Estimates for ideal, clean interfaces

Task: estimate the estimated r2SCAN+rVV10 result for Fd-3m LaRh2(111) on top of P-6m2 MoC(10-10).
Answer: work of interfacial separation 3.47 J/m²